Formula  Space group  Case  Method  Remark  Result
CoMnSe2  P-4m2  Mn migration by the interstitial mechanism, charge: 2, path: the easiest  ML-r2SCAN on a learned potential's paths  -  activation barrier for hopping 0.8 eV
SrPb₂TeO₆  C2/c, no. 15  -  ML-r2SCAN  without LO-TO splitting  highest Γ-point phonon frequency 698 cm⁻¹
Sn₇ZrCa₁₆Te₃₂  P1, no. 1  -  ML-r2SCAN+rVV10  -  estimated electronic band gap 0.9 eV
Al0.0625Ga0.9375As0.0625Sb0.9375/Zn0.25Cd0.5Mg0.25Se on GaSb(001)  -  -  ML-HSE06 with spin–orbit coupling  this method failed a lab check  VBO (Al₀.₀₆₂₅Ga₀.₉₃₇₅As₀.₀₆₂₅Sb₀.₉₃₇₅ relative to Zn₀.₂₅Cd₀.₅Mg₀.₂₅Se) 1.6 eV
ZnIr₉Ti₂  P4/mmm, no. 123  -  ML-r2SCAN  -  plasma frequency 4.8 eV
a-Ge₅₁Se₄₉  -  -  ML-r2SCAN+D3  a learned potential made the glass  energy of formation -0.1 eV/atom
ZnCa₁₁C₂₄  Pm, no. 6  (012) slab  ML-r2SCAN  -  E_surf 0.8 J/m²
InZn₂AgSe₄  Cm, no. 8  for T = 300 K  ML-r2SCAN+rVV10  -  phonon thermal conductivity of the isotopically pure crystal 1.5 W/mK
amorphous 53SiO₂–27BaO–20MgO (mol%)  -  -  ML-r2SCAN+rVV10  a learned potential made the glass  formation energy E_f -3.1 eV/atom
Cr₃Ho₂Si₄  P2₁/c, no. 14  -  ML-r2SCAN  -  K0 105 GPa
TiCu2Zn3  P63/mmc  -  ML-r2SCAN  -  modulus of elasticity in shear 59 GPa
Au (gold)  -  dilute-limit Ir incorporation  ML-r2SCAN  -  enthalpy of solution from the pure element 1.3 eV
LaPtCa2  P21/m  -  ML-r2SCAN  -  plasma frequency 2.2 eV
InZn₂Ca₄  R3̄m, no. 166  -  ML-r2SCAN  -  modulus of elasticity in shear 17 GPa
Ta3Se4  P63/m  -  ML-PBEsol  -  modulus of elasticity in shear 51 GPa
InZnEr  P6₃/mmc, no. 194  neutral Zn vacancy, under zinc-rich conditions  ML-r2SCAN  -  defect formation enthalpy ΔHf 1.3 eV